Estimates, from a fitted model

Typical ML-estimated direct gap of Al<sub>0.97</sub>B<sub>0.03</sub>N: 5.88 eV